Formula & Symmetry & System & Functional & Remark & Result \\
\hline
Zn₃Y & Cmcm & - & ML-r2SCAN+rVV10 & - & formation energy -0.39 eV atom⁻¹ \\
SnZnSiO₅ & P1 & - & ML-r2SCAN+rVV10 & - & average electron effective mass 0.38 mₑ \\
SnAs4O7 & Pmn21 & interstitial As, in the growth that favours it most & ML-r2SCAN with HSE06 band edges & further charges may be stable & defect formation energy at mid-gap 2.67 eV \\
ZnMg₂Te₃ & Imm2 & (132) facet & ML-r2SCAN+rVV10 & - & surface energy per unit area 0.46 J/m2 \\
In₂Ba₃SO₉ & C2/c & at 300 K & ML-DFT-r2SCAN & - & κL (isotopically pure) 1.72 W m-1 K-1 \\
Sc₂Si₂O₇ & Fd3̄m & neutral vacancy on the Si sublattice, Si-rich & ML-DFT-r2SCAN & - & formation energy 14.10 eV \\
bilayer Ta₂NiS₆ & - & - & ML-r2SCAN+rVV10 & this method failed a lab check & energy per unit area required to separate the layers 0.328 J/m2 \\
amorphous Se₀.₅₄Te₀.₂₈Ga₀.₁₈ & - & - & ML-r2SCAN+rVV10 & a learned potential made the glass & formation energy E_f -0.23 eV atom⁻¹ \\